Machine-learning estimates, not calculations

* Si, Y on a lattice site complexed with C in an interstitial position: surrogate DFT-HSE06 binding energy (positive if they attract) (Y_Si(0) + C_i(0) → Y_Si–C_i(0)) 1.41 eV
* alpha-Al2O3 in R-3c, Ga on Al's site next to Na on Al's site: ML-DFT-HSE06 binding energy (positive if they attract) (Ga_Al(0) + Na_Al(+1) → Ga_Al–Na_Al(+1)) 0.13 eV
* zinc-blende GaAs in F-43m, Ga on As's site next to Ti on Ga's site: estimated DFT-HSE06 binding energy (positive if they attract) (Ga_As(0) + Ti_Ga(+1) → Ga_As–Ti_Ga(+1)) 0.5 eV
* GaP, O dopant on a P site complexed with a Sb dopant on a Ga site: estimated DFT-HSE06 (remark: shallow levels aren't counted) transition level above valence band (+1/-1) 1.72 eV
* cubic In2O3, Mn dopant on an In site complexed with H in an interstitial position: surrogate DFT-HSE06 binding energy (positive if they attract) (between neutral defects) 0.23 eV
* monoclinic HfO2 in P21/c, Ti on Hf's site next to interstitial Mn: ML-estimated DFT-HSE06 binding energy (positive if they attract) (Ti_Hf(-1) + Mn_i(-1) → Ti_Hf–Mn_i(-2)) 0.25 eV
* GaN, F dopant on a N site complexed with Li in an interstitial position: surrogate DFT-HSE06 binding energy (positive if they attract) (between neutral defects) 0.44 eV
* HfZrO4 in Pc, S on O's site next to a vacancy of Hf, an ordered alloy: ML-predicted DFT-HSE06 (remark: shallow levels aren't counted) transition level above valence band (-2/-4) 3.28 eV
* Ge, Al on a lattice site complexed with O on a lattice site: ML-DFT-HSE06 (remark: shallow levels aren't counted) transition level above valence band (+1/0) 0.34 eV
* 4H-SiC in P63mc, F on C's site next to Mg on C's site: surrogate DFT-HSE06 (remark: shallow levels aren't counted) transition level above valence band (+2/+1) 0.62 eV
* monoclinic Ga2O3, Hf dopant on a Ga site complexed with a Sr dopant on a Ga site: surrogate DFT-HSE06 (remark: shallow levels aren't counted) transition level above valence band (+1/0) 0.61 eV
* baddeleyite (O2Zr), C in an interstitial position complexed with Cl in an interstitial position: ML-estimated DFT-HSE06 (remark: shallow levels aren't counted) transition level above valence band (+5/+4) 1.71 eV
* OZn, vacancy-assisted diffusion of substitutional Nb on Zn sites, q = -2: ML-DFT-r2SCAN migration barrier 1.35 eV
* hafnon (HfO4Si), Ga dopant on a Hf site complexed with a Se dopant on an O site: estimated DFT-HSE06 binding energy (positive if they attract) (Ga_Hf(-1) + Se_O(+1) → Ga_Hf–Se_O(0)) 1.58 eV
* C in Fd-3m, F on a lattice site complexed with S on a lattice site: surrogate DFT-HSE06 (remark: shallow levels aren't counted) transition level above valence band (0/-1) 3.46 eV
* α-quartz O2Si in P3221, S dopant on an O site complexed with a Zn dopant on a Si site: estimated DFT-HSE06 binding energy (positive if they attract) (S_O(0) + Zn_Si(0) → S_O–Zn_Si(0)) 4.07 eV
* MgO, Be dopant on a Mg site complexed with a Lu dopant on a Mg site: estimated DFT-HSE06 binding energy (positive if they attract) (between neutral defects) 1 eV
* rhombohedral LaAlO3 in R-3c, vacancy of O next to interstitial C: ML-predicted DFT-HSE06 binding energy (positive if they attract) (between neutral defects) 2.46 eV
* C-type O3Y2, O monovacancy complexed with Cl in an interstitial position: estimated DFT-HSE06 binding energy (positive if they attract) (v_O(+2) + Cl_i(+1) → v_O–Cl_i(+3)) 0.16 eV
* c-BN, Be dopant on a B site complexed with Mn in an interstitial position: ML-DFT-HSE06 binding energy (positive if they attract) (Be_B(-1) + Mn_i(+2) → Be_B–Mn_i(+1)) 2.17 eV
* wurtzite AlN in P63mc, La on Al's site next to a vacancy of Al: ML-DFT-HSE06 (remark: shallow levels aren't counted) transition level below conduction band (0/-1) 3.61 eV